Crystal; Symmetry; Theory; Imaginary part of the relative permittivity at 633 nm
MgFe4As3; P4/mmm; ML-r²SCAN; 20.3
gold silver germanide (Au₅AgGe₆); P4/m; ML-r²SCAN; 25.3
Ta-Mo-Fe compound Ta₂MoFe₆; P6₃/mmc; ML-r²SCAN; 32.1
La3AuZn2; P4/mmm; ML-r²SCAN; 19.7
Pr-Os-Rh compound PrOs₂Rh₂; I4/mmm; ML-r²SCAN; 32.9
CaBe2Ge2-type UCo₂P₂; -; ML-r²SCAN; 20.9
C1 N1 Sc2; P4/mmm; ML-r²SCAN; 5.8
As1 C2 Hg1 Zr4; P-6m2; ML-r²SCAN; 13.6
Zr4Rh12P; Im-3m; ML-r²SCAN; 26.0
BaMgAs2; Fmm2; ML-r2SCAN+rVV10; 4.0
Ca-La-Rh-Au compound CaLaRhAu; Amm2; ML-r²SCAN; 20.0
La-Pt-Ag-Sn compound La₂Pt₃AgSn₄; P-4m2; ML-r²SCAN; 14.7
Y4Pt3Zn; Imm2; ML-r²SCAN; 12.7
scandium rhodium silicide (Sc₂Rh₃Si₅); Ibam; ML-r²SCAN; 15.3
barium gold aluminum silicide (Ba₂AuAl₄Si₃); P-4m2; ML-r²SCAN; 21.1
F2Pt4AlSn3; P-4m2; ML-r²SCAN; 13.7
Hf3Zr2N; Immm; ML-r²SCAN; 20.3
RhSi64; P-43m; ML-r²SCAN; 6.0
ordered Hf₀.₅Zr₁.₅N; Amm2; ML-r2SCAN+rVV10; 15.0
Nb10Al6O; P-31m; ML-r²SCAN; 25.9
Ti9Mn6Fe12Ni8Mo5; Imm2; ML-r²SCAN; 30.2
Nb-Ir-Pd compound Nb₃Ir₂Pd; P4/mmm; ML-r²SCAN; 29.6
Au8 Ca1 Hf2 Sc14 Zn2; C2/m; ML-r²SCAN; 14.5
Ag3 Cu4 Mg1 Pt4 Ta4; I-4m2; ML-r²SCAN; 21.8